Al3Te3I (Pnma) by ML-G0W0 with spin-orbit coupling -> estimated band gap 3.00 eV
potassium tellurate (C2/m) by ML-HSE06 -> estimated band gap 4.04 eV
BaNa3Y2BiSe7 (P-1) by ML-HSE06 -> estimated band gap 2.80 eV
Rb5Ca2Mg3F15 (P21) by ML-HSE06 -> estimated band gap 8.89 eV
GdGaF6 (R-3) by ML-HSE06 -> estimated band gap 9.04 eV
Ba2Ca4Sn2GeSe9 (P31m) by ML-DD-RSH-CAM with spin-orbit coupling -> estimated band gap 1.41 eV
CdV2O3(OH)2 (P21) by ML-HSE06 -> estimated band gap 2.82 eV
La2ZnWS9 (P1) by ML-HSE06 -> estimated band gap 1.79 eV